Estimates from a network trained on simulations.

ML-r2SCAN+rVV10 with HSE06 band edges predicts that monolayer PtTe2 on Mo(110) (remark: this method failed a lab check) has an electron Schottky barrier of 1.01 eV.
ML-r2SCAN+rVV10 with HSE06 band edges predicts that the vanadium ditelluride/tin selenide monolayer contact (remark: this method failed a lab check) has an electron Schottky barrier of 1.34 eV.